| Formula | Symmetry | Functional | Result |
|---|---|---|---|
| MnGeTeO6 | P321 | ML-r2SCAN+U and HSE06 | size of hydrostatic d 0.0 pC/N |
| Ba2PoSe4 | I4/mmm | ML-r²SCAN | distance to the next conduction band 0.4 eV |
| Ta(110) on NiSi2(110) (fluorite structure) | - | ML-r2SCAN+rVV10 | spacing 2.1 Å |
| La2RhPtZn | P21/m | ML-r²SCAN | interband ε2 (1.25 eV) 26 |